Estimates for ideal, clean interfaces

compound & functional & remark & result \\
\hline
P63/mmc Ru2B3(10-10) on I-42d CuInSe2(101) & estimated r²SCAN+rVV10 & this method failed a lab check: work of separation & ideal work of separation (W$_{sep}$) 1.66 J m-2 \\
CrB-type tantalum monoboride (001) deposited on WC-type molybdenum phosphide (10-11) & estimated r²SCAN+rVV10 & - & ideal work of separation (W$_{sep}$) 5.87 J m-2 \\
hexagonal vanadium diboride (10-12) deposited on hcp erbium (0001) & estimated r²SCAN+rVV10 & - & ideal work of separation (W$_{sep}$) 4.05 J m-2 \\
hexagonal tungsten diselenide (0001) deposited on rhombohedral indium fluoride (11-20) & estimated r²SCAN+rVV10 & - & ideal work of separation (W$_{sep}$) 0.32 J m-2 \\
cubic osmium monosilicide (110) deposited on hexagonal SrP (10-10) & estimated r²SCAN+rVV10 & - & ideal work of separation (W$_{sep}$) 2.1 J m-2 \\
cubic TiPtGe (110) deposited on tetragonal thorium oxyselenide (001) & estimated r²SCAN+rVV10 & - & ideal work of separation (W$_{sep}$) 1.09 J m-2 \\
L12 HfIr$_3$ (111) deposited on cubic LiZn (111) & estimated r²SCAN+rVV10 & - & ideal work of separation (W$_{sep}$) 2.91 J m-2 \\
Fm-3m LaH2(111) on P63/mmc InGaO3(10-10) & estimated r²SCAN+rVV10 & this method failed a lab check: work of separation & ideal work of separation (W$_{sep}$) 1.79 J m-2 \\
platinum (001)/scandium phosphate (100) (zircon structure) interface & estimated r²SCAN+rVV10 & this method failed a lab check: a work of adhesion's change between two substrates & separation work 0.76 J m-2 \\
fcc platinum (111) deposited on cubic vanadium dihydride (110) & estimated r²SCAN+rVV10 & - & ideal work of separation (W$_{sep}$) 3.89 J m-2 \\
monoclinic Pd$_5$B$_2$ (100) deposited on hexagonal zirconium (0001) & estimated r²SCAN+rVV10 & - & ideal work of separation (W$_{sep}$) 4.15 J m-2 \\
CuZn (110)/tantalum monoboride (111) (CrB structure) interface & estimated r²SCAN+rVV10 & this method has passed no lab check, and failed one on pairs that react & separation work 3.3 J m-2 \\
Fm-3m VN(100) on P-31c Ti6O(0001) & estimated r²SCAN+rVV10 & - & ideal work of separation (W$_{sep}$) 4.18 J m-2 \\
cubic YMg (100) deposited on hexagonal tantalum disilicide (10-11) & estimated r²SCAN+rVV10 & - & ideal work of separation (W$_{sep}$) 3.17 J m-2 \\
ZrSi2-type hafnium digermanide (010) deposited on hexagonal Nb$_3$Te$_4$ (10-10) & estimated r²SCAN+rVV10 & - & ideal work of separation (W$_{sep}$) 1.81 J m-2 \\
orthorhombic nickel germanide (011) deposited on hexagonal zinc oxide (10-10) & estimated r²SCAN+rVV10 & this method failed a lab check: work of separation & ideal work of separation (W$_{sep}$) 1.85 J m-2 \\